Machine-learning estimates, not calculations

ML-r²SCAN+rVV10 predicts that the orthorhombic dicalcium germanide (100)/scheelite hafnium germanate (103) interface has a work per unit area to separate the interface into two free surfaces of 2.26 J/m2. ML-r²SCAN+rVV10 predicts that Pm-3m TbMg(110) on I4/mcm Mo5Ge3(101) has a work per unit area to separate the interface into two free surfaces of 2.85 J/m2. ML-r²SCAN+rVV10 gives the body-centered cubic tungsten(110)/orthorhombic lanthanum gallate (100) interface (remark: this method failed a lab check: work of separation) a work per unit area to separate the interface into two free surfaces of 2.4 J/m2. ML-r²SCAN+rVV10 predicts that P-4m2 Si3Ge(112) [diamond structure (110)] on Pnma CaZrO3(100) has a work per unit area to separate the interface into two free surfaces of 1.95 J/m2.